Estimated by a model fitted to DFT

At the ML-predicted r2SCAN+rVV10 level, hexagonal Zn(0001) deposited on cubic TiW(100) [bcc (100)] shows a work of separation of 3.03 J/m².